Estimates for ideal, clean interfaces

NdHg (111) [Pm-3m] on top of LaMg2 (111) [Fd-3m] was studied in ML-predicted r²SCAN+rVV10, where its ideal work of separation equals 1.82 J/m2.

Ni3Sn4 (100) [C2/m] on top of Nb3B4 (001) [Immm] was studied in ML-predicted r²SCAN+rVV10, where its ideal work of separation equals 4.02 J/m2.

Within ML-predicted r²SCAN+rVV10, Nb (110) on Al-ended Ta2AlC (0001) (211 MAX structure) (remark: this method has passed no lab check, and failed one on pairs that react) is found to have an ideal work of separation of 4.1 J/m2.

Within ML-predicted r²SCAN+rVV10, P-6m2 WC(10-10) on Ima2 Ba2In2O5(100) (remark: this method failed a lab check: work of separation) is found to have an ideal work of separation of 2.15 J/m2.

Within ML-predicted r²SCAN+rVV10, Hf (0001) [P6_3/mmc] on top of GaN (110) [F-43m] (remark: this method failed a lab check: work of separation) is found to have an ideal work of separation of 3.61 J/m2.

Fd-3m MgCu2(111) on Pm-3m LuPd(111) was studied in ML-predicted r²SCAN+rVV10, where its ideal work of separation equals 3.43 J/m2.

PtGe2 (101) [Pnnm] on top of NiSi (111) [Pnma] was studied in ML-predicted r²SCAN+rVV10, where its ideal work of separation equals 2.59 J/m2.

SrMg (111) [Pm-3m] on top of LaP (100) [Fm-3m] was studied in ML-predicted r²SCAN+rVV10 (remark: this method failed a lab check: work of separation), where its ideal work of separation equals 1.13 J/m2.

Within ML-predicted r²SCAN+rVV10, Rh2P (110) [Fm-3m] on top of Cu2GeSe3 (010) [Cc] (remark: this method failed a lab check: work of separation) is found to have an ideal work of separation of 1.91 J/m2.

Within ML-predicted r²SCAN+rVV10, Be (0001) [P6_3/mmc] on top of AlB2 (0001) [P6/mmm] is found to have an ideal work of separation of 2.86 J/m2.

Within ML-predicted r²SCAN+rVV10, Pbcn V2C(010) on P63mc MgTe(10-10) (remark: this method failed a lab check: work of separation) is found to have an ideal work of separation of 1.71 J/m2.

Within ML-predicted r²SCAN+rVV10, KMnF3 (111) [Pm-3m] on top of CaMg2As2 (0001) [P-3m1] is found to have an ideal work of separation of 0.97 J/m2.

ZrSi (010) [Cmcm] on top of Ti3B4 (001) [Immm] was studied in ML-predicted r²SCAN+rVV10, where its ideal work of separation equals 2.96 J/m2.

Fe (110) on TaC (110) (rock salt structure) was studied in ML-predicted r²SCAN+rVV10 (remark: this method has passed no lab check, and failed one on pairs that react), where its ideal work of separation equals 4.74 J/m2.

Fm-3m HgF2(100) on Pnma CaTiO3(010) was studied in ML-predicted r²SCAN+rVV10, where its ideal work of separation equals 1.64 J/m2.

TiC (100) [Fm-3m] on top of LaGa2 (0001) [P6/mmm] was studied in ML-predicted r²SCAN+rVV10, where its ideal work of separation equals 2.19 J/m2.